Surrogate-model predictions

{"formula": "c-In₂O₃", "case": "complex of a Zn atom occupying an In lattice site and an In vacancy", "xc": "ML-estimated HSE06", "remark": "shallow levels aren't counted", "transition level ε(+/0) measured from the VBM [eV]": 1.03}
{"formula": "baddeleyite (O₂Zr)", "case": "complex of an In atom occupying a Zr lattice site and Na in an interstitial position", "xc": "surrogate HSE06", "binding energy of the complex (isolated defects minus complex) for neutral defects [eV]": 4.99}
{"formula": "GaN", "case": "complex of a Nb atom occupying a Ga lattice site and F in an interstitial position", "xc": "surrogate HSE06", "binding energy of the complex (isolated defects minus complex) for EF at the CBM [eV]": 0.62}
{"formula": "diamond cubic Si", "sg": "Fd-3m", "case": "N on Si's site next to interstitial vanadium (V, which isn't a vacancy)", "xc": "ML-estimated HSE06", "binding energy of the complex (isolated defects minus complex) for (N_Si–vanadiumᵢ)⁺ formed from N_Si⁰ + vanadiumᵢ⁺ [eV]": 1.89}
{"formula": "2H-S₂W", "sg": "P6₃/mmc, No. 194", "case": "complex of a W vacancy and Fe in an interstitial position", "xc": "ML-predicted HSE06", "binding energy of the complex (isolated defects minus complex) for EF at midgap [eV]": 2.79}
{"formula": "m-HfO₂", "case": "complex of a La atom occupying a Hf lattice site and a Li atom occupying a Hf lattice site", "xc": "surrogate HSE06", "remark": "shallow levels aren't counted", "transition level ε(−/2−) measured down from the CBM [eV]": 4.27}
{"formula": "ceria (CeO2)", "sg": "Fm-3m", "case": "Ta on Ce's site next to interstitial H", "xc": "ML-HSE06", "binding energy of the complex (isolated defects minus complex) for (Ta_Ce–Hᵢ)⁰ formed from Ta_Ce⁰ + Hᵢ⁰ [eV]": 0.65}
{"formula": "MgO", "case": "complex of a P atom occupying an O lattice site and a Sc atom occupying a Mg lattice site", "xc": "estimated HSE06", "binding energy of the complex (isolated defects minus complex) for (P_O–Sc_Mg)²⁺ formed from P_O⁺ + Sc_Mg⁺ [eV]": -0.35}